Estimated by a model fitted to DFT

Calculations on interstitial Co next to interstitial Ni in monoclinic HfO2 (P21/c) with ML-estimated HSE06 (remark: shallow levels aren't counted) yield a transition level above valence band (+5/+4) of 0.95 eV.